# Learned estimates of DFT results

Calculations on Zn15BiB7O23F8 [Pnma] with ML-r2SCAN yield a static dielectric constant ε_0 of 10.5. Calculations on Pt(SeO3)2·2H2O [P2_1/c] with ML-r²SCAN+rVV10 yield an effective mass (holes) of 4.9 m₀. Calculations on the (100) surface of cesium dihydrogen phosphate [Fdd2] (from the bulk band edges) with ML-r2SCAN yield a VBM depth below vacuum of 7.21 eV. With ML-r2SCAN, we obtain for the Pr-Sn compound Pr5Sn3 [P6_3/mcm] a plasma frequency of 1.67 eV. Calculations on As in W at 900 K with ML-r2SCAN yield a segregation free energy at grain boundaries (ΔF_seg) of -1.81 eV. Calculations on neodymium rhodium oxide (NdRhO4) [Pna2_1] with ML-r2SCAN yield a m_e* of 5.7 m₀. With ML-r2SCAN, we obtain for the (001) surface of lead tin oxide (PbSn2O6) [Pbcn] a VBM depth below vacuum of 7.30 eV. Calculations on cesium copper phosphide (Cs5CuP2) [R-3m] with ML-r²SCAN+rVV10 yield an effective mass (holes) of 1.13 m₀. Calculations on calcium gold silicide (Ca2Au3Si) [P1] with ML-r2SCAN yield a predicted electronic band gap of 0.00 eV. With ML-HSE06 + spin-orbit coupling, we obtain for an In0.375Al0.625P0.9375Sb0.0625/Si1−xGex (x = 0.3125) heterostructure, pseudomorphic on Si(001) (remark: this method failed a lab check) a conduction band offset E_c(second layer) − E_c(first layer) of -0.04 eV. Calculations on AgGeF5 [P-1] with ML-r2SCAN yield a m_e* of 0.55 m₀. With ML-r2SCAN, we obtain for BaYAg6 [C2/m] a predicted electronic band gap of 0.00 eV.